Estimated by a model fitted to DFT

Within estimated r2SCAN+rVV10, Pm-3m RbHgF3(100) deposited on I4/mmm XeF2(101) is found to have a work of separation of 0.34 J/m².
Fm-3m ThN(111) deposited on P6_3/mmc Hf(0001) was studied in estimated r2SCAN+rVV10, where its work of separation equals 3.47 J/m².
P6_3/mmc Zr2InN(0001) deposited on P6_3/mmc Hf(10-10) was studied in estimated r2SCAN+rVV10, where its work of separation equals 3.59 J/m².
Within estimated r2SCAN+rVV10, P6/mmm NbB2(0001) deposited on P-62m SrAs(10-10) (remark: this method failed a lab check: work of separation) is found to have a work of separation of 2.44 J/m².
Pm-3m TiRe(100) deposited on Pnma Sr2Ge(100) was studied in estimated r2SCAN+rVV10 (remark: this method failed a lab check: work of separation), where its work of separation equals 2.07 J/m².
P6_3/mmc TiSe(10-10) deposited on Cmcm ZrGe2(010) was studied in estimated r2SCAN+rVV10, where its work of separation equals 1.53 J/m².
Within estimated r2SCAN+rVV10, Im-3m Ta(110) deposited on Pm-3m Ti3InN(100) is found to have a work of separation of 4.01 J/m².
the Si-terminated Mo5Si3(110) (W5Si3 type)/CoAl(110) interface was studied in estimated r2SCAN+rVV10 (remark: this method has passed no lab check, and failed one on pairs that react), where its work of separation equals 3.59 J/m².
Cmcm Pd3Te2(110) deposited on Fm-3m CeO2(111) was studied in estimated r2SCAN+rVV10 (remark: this method failed a lab check: work of separation), where its work of separation equals 0.83 J/m².
P6_3/mmc Sr(10-11) deposited on P6_322 Ni3N(0001) was studied in estimated r2SCAN+rVV10, where its work of separation equals 3.08 J/m².
Within estimated r2SCAN+rVV10, I4_1/amd Sn(101) deposited on I-42d CuInSe2(103) (remark: this method failed a lab check: work of separation) is found to have a work of separation of 0.92 J/m².
Cmc2_1 Mg2PN3(100) deposited on Fm-3m Rb2O(111) was studied in estimated r2SCAN+rVV10, where its work of separation equals 0.48 J/m².
Fm-3m Pt(100) deposited on P6_3/m Ba4Ta2O9(10-10) was studied in estimated r2SCAN+rVV10 (remark: this method failed a lab check: work of separation), where its work of separation equals 0.8 J/m².
Im-3m Ir3Ge7(100) deposited on I4/mmm In(101) was studied in estimated r2SCAN+rVV10, where its work of separation equals 1.58 J/m².
Within estimated r2SCAN+rVV10, P6_3/mmc C(0001) deposited on P6/mmm YSi2(10-11) is found to have a work of separation of 0.22 J/m².
Within estimated r2SCAN+rVV10, F-43m ZnS(110) on Fm-3m KH(100) is found to have a work of separation of 0.42 J/m².
Pm-3m TmMg(110) deposited on Pnnm Zr2Se(110) was studied in estimated r2SCAN+rVV10, where its work of separation equals 2.3 J/m².
Pnma Ir3Si4(100) deposited on Imma BaAg2(011) was studied in estimated r2SCAN+rVV10, where its work of separation equals 1.8 J/m².
the W5Si3(101) (W5Si3 type)/Be(0001) interface was studied in estimated r2SCAN+rVV10 (remark: this method has passed no lab check, and failed one on pairs that react), where its work of separation equals 3.36 J/m².
Within estimated r2SCAN+rVV10, P6_3/mmc WB2(0001) deposited on Cmcm SrSn(111) is found to have a work of separation of 2.51 J/m².
Within estimated r2SCAN+rVV10, P6_3/mmc SrAgP(10-10) deposited on R-3m KLaS2(10-14) is found to have a work of separation of 0.67 J/m².
C2/m CoGe(110) deposited on Fm-3m Pt(111) was studied in estimated r2SCAN+rVV10, where its work of separation equals 3.86 J/m².
Within estimated r2SCAN+rVV10, P-6m2 MoC(10-11) deposited on I4/mmm TiGa3(001) is found to have a work of separation of 4.14 J/m².
Within estimated r2SCAN+rVV10, Fm-3m Al(111) deposited on Im-3m Fe(111) is found to have a work of separation of 4.36 J/m².